Estimates, from a fitted model

Columns: ML-estimated fundamental band gap [electron volts]; ML-estimated electronic dielectric constant; ML-estimated bulk modulus [GPa]
Zn3.84Mg0.16Sb3: 0.70 17.8 51
cesium silver chloride CsAg2Cl3: 4.1 3.04 16
GePb2O4: 3.2 4.47 36
lead titanium sulfide PbTiS3: 0.9 10.1 38
holmium tantalum oxide Ho5Ta2O12: 4.4 4.19 150
Cd4OS2Te: 1.4 6.2 59
Si0.6Ge0.4Ru: 0.23 28.2 200
barium samarium yttrium selenide Ba2SmYSe5 (Cmc21, No. 36): 2.1 5.9 47
europium manganese oxide Eu2Mn2O5: 1.8 5.8 140
cesium nickel selenide Cs2NiSe2: 1.7 4.13 18
CuI2O8: 2.6 3.69 26
Li0.99Na0.01BaNO4: 4.5 2.72 45
Ag2Cl2S3C3H12N6: 3.9 3.24 15
RbBi3(ClO2)2: 3.1 4.39 34
InSn2SbSe5 (Cmc21): 0.9 14.0 34
cesium phosphide Cs3P (P63cm, No. 185): 0.8 6.4 13
erbium lutetium nitride Er0.6Lu0.4N: 1.7 8.6 190
cesium hafnium tungsten oxide CsHf0.41W1.59O6: 3.5 3.99 72
BaZn2BO3F3: 5.3 2.66 80
cesium potassium lanthanum iodide Cs2.95K0.05LaI6: 4.2 3.14 10
Eu0.1Nd0.9AsO4 (I41/a, No. 88): 5.0 3.58 140
SrNb2As2O11: 3.3 3.80 64
BiSeCl: 1.5 8.6 30
cesium cobalt bismuth chloride Cs4CoBi2Cl12: 2.6 3.33 16